ML estimates:

(101) As2Ba4O surface [I4/mmm], from the bulk band edges by ML-r2SCAN+rVV10 → ionization potential (IP) 2.21 eV
(01-15) Ag2BaC2O6 surface [R-3], from the bulk band edges by ML-HSE06 hybrid DFT → ionization potential (IP) 6.22 eV
(10-10) Ca5ClP3 surface [P6_3/mcm], from the bulk band edges by ML-HSE06 hybrid DFT → ionization potential (IP) 4.02 eV
(21-31) Nd3O6Sc surface [R-3], from the bulk band edges by ML-r2SCAN meta-GGA (remark: 4f levels left out) → ionization potential (IP) 5.26 eV